crystal	space group	theory	ħω of the lowest plasmon [eV]
Zr3CS3	P21/m	ML-r2SCAN meta-GGA	19.9
Cr2ZnSi2	P4/mbm	ML-r2SCAN meta-GGA	19.4
Hf2Sc4P3S5	P-3m1	ML-r2SCAN+rVV10	6.2
Zn2Cu14RuSe12	P2/m	ML-r2SCAN meta-GGA	18.3
Sr3Zn2	P4/mbm	ML-r2SCAN meta-GGA	8.3
TiInIrZn	F-43m	ML-r2SCAN meta-GGA	14.3
Ca2Zn	Pnma	ML-r2SCAN meta-GGA	9.7
V2W4Fe3	P-3m1	ML-r2SCAN meta-GGA	18.0